Formula & Symmetry & Theory & Electrical resistivity times electron MFP [×10⁻¹⁶ Ω m²] \\
\hline
LaInSiNi$_{4}$Sn$_{2}$ & F$\bar{4}$3m & ML-r²SCAN & 13.3 \\
Al2Zn4Si3Mo5Ir & I4mm & ML-r²SCAN & 25.8 \\
MoTiB$_{3}$ & Cmcm & ML-r²SCAN & 12.2 \\
PtCu$_{2}$Zn$_{4}$ & I4/mmm & ML-r²SCAN & 13.1 \\
Sr3Ga2CuAg6Au3 & I-4m2 & ML-r²SCAN & 16.1 \\
Ca$_{4}$PdAg & P4/mcc & ML-r²SCAN & 20.0 \\
NdMg$_{2}$Nb$_{4}$ & Fd$\bar{3}$m & ML-r²SCAN+U & 15.5 \\
Ru$_{5}$NiAl$_{6}$ & Immm & ML-r²SCAN & 9.9 \\